A fitted model's guesses for real and hypothetical materials (not simulated directly).

formula; functional; remark; result
amorphous SiMgON (31.9 at.% Si, 7 at.% Mg, 41.5 at.% O and 19.5 at.% N); ML-HSE06 hybrid DFT; a learned potential made the glass; estimated Eg including tail states 4.51 eV
amorphous Ge–Sb–Se (27 at.% Ge, 7 at.% Sb and 66 at.% Se); ML-HSE06 hybrid DFT; a learned potential made the glass; estimated band gap (tail states excluded) 2.25 eV
amorphous AlTiON (37.5 at.% Al, 3.3 at.% Ti, 52.1 at.% O and 7.1 at.% N); ML-r2SCAN meta-GGA; a learned potential made the glass; estimated Eg including tail states 2.69 eV
amorphous silicon titanium magnesium oxide (Ti/(Si+Ti+Mg) = 0.24, Mg/(Si+Ti+Mg) = 0.14); ML-HSE06 hybrid DFT; a learned potential made the glass; estimated Eg including tail states 4.45 eV
amorphous Si49Ta37Ti14 oxide; ML-r2SCAN meta-GGA; a learned potential made the glass; estimated Eg including tail states 3.57 eV
amorphous Si–Sb–Te (5 at.% Si, 13 at.% Sb and 82 at.% Te); ML-HSE06 hybrid DFT; a learned potential made the glass; estimated band gap (tail states excluded) 1.16 eV
amorphous Si6Ga4Se90; ML-r²SCAN+D3; a learned potential made the glass; estimated band gap (tail states excluded) 1.59 eV
amorphous Si51Al43Sc6 oxynitride with 33% N; ML-HSE06 hybrid DFT; a learned potential made the glass; estimated Eg including tail states 4.26 eV
amorphous As63Te6S31; ML-r²SCAN+D3; a learned potential made the glass; estimated band gap (tail states excluded) 1.51 eV
amorphous silicon aluminum titanium oxide (Al/(Si+Al+Ti) = 0.32, Ti/(Si+Al+Ti) = 0.29); ML-r2SCAN meta-GGA; a learned potential made the glass; estimated Eg including tail states 3.07 eV
amorphous TaSiON (18.6 at.% Ta, 15.2 at.% Si, 44.3 at.% O and 21.8 at.% N); ML-HSE06 hybrid DFT; a learned potential made the glass; estimated Eg including tail states 3.24 eV
amorphous As53Te47; ML-r²SCAN+D3; a learned potential made the glass; estimated band gap (tail states excluded) 1.02 eV
amorphous lanthanum tantalum silicon oxide (Ta/(La+Ta+Si) = 0.24, Si/(La+Ta+Si) = 0.14); ML-HSE06 hybrid DFT; a learned potential made the glass; estimated Eg including tail states 5.18 eV
amorphous Ge–Si–Se–S (60 at.% Ge, 12 at.% Si, 19 at.% Se and 9 at.% S); ML-HSE06 hybrid DFT; a learned potential made the glass; estimated band gap (tail states excluded) 1.63 eV
amorphous magnesium silicon aluminum tantalum oxide (Si/(Mg+Si+Al+Ta) = 0.23, Al/(Mg+Si+Al+Ta) = 0.07, Ta/(Mg+Si+Al+Ta) = 0.05); ML-HSE06 hybrid DFT; a learned potential made the glass; estimated Eg including tail states 5.09 eV
amorphous Mg52S45Ti3 oxide; ML-HSE06 hybrid DFT; a learned potential made the glass; estimated Eg including tail states 4.83 eV
amorphous Ta–Ge–Se–S (14 at.% Ta, 13 at.% Ge, 25 at.% Se and 48 at.% S); ML-HSE06 hybrid DFT; a learned potential made the glass; estimated band gap (tail states excluded) 2.40 eV
amorphous Ge–Sb–Te–S (15 at.% Ge, 6 at.% Sb, 32 at.% Te and 47 at.% S); ML-HSE06 hybrid DFT; a learned potential made the glass; estimated band gap (tail states excluded) 1.88 eV
amorphous SiAlYON (20.2 at.% Si, 10.1 at.% Al, 8.5 at.% Y, 47.1 at.% O and 14.1 at.% N); ML-r2SCAN meta-GGA; a learned potential made the glass; estimated Eg including tail states 3.68 eV
amorphous silicon tantalum oxide (Ta/(Si+Ta) = 0.21); ML-r2SCAN meta-GGA; a learned potential made the glass; estimated Eg including tail states 4.32 eV
amorphous silicon titanium yttrium oxide (Ti/(Si+Ti+Y) = 0.19, Y/(Si+Ti+Y) = 0.11); ML-r2SCAN meta-GGA; a learned potential made the glass; estimated Eg including tail states 3.44 eV
amorphous Ga–Si–Sb–Se–S (31 at.% Ga, 15 at.% Si, 9 at.% Sb, 19 at.% Se and 26 at.% S); ML-HSE06 hybrid DFT; a learned potential made the glass; estimated band gap (tail states excluded) 2.18 eV
amorphous magnesium strontium scandium oxide (Sr/(Mg+Sr+Sc) = 0.23, Sc/(Mg+Sr+Sc) = 0.09); ML-r2SCAN meta-GGA; a learned potential made the glass; estimated Eg including tail states 3.38 eV
amorphous La43Si40Y17 oxide; ML-HSE06 hybrid DFT; a learned potential made the glass; estimated Eg including tail states 5.59 eV